Estimates from a network trained on simulations for known or invented materials

We ran ML-DFT-r2SCAN on the calcium aluminum phosphide Ca₃AlP₃ [Pnma] and found that its effective mass of holes in the c direction is 1.28 m0.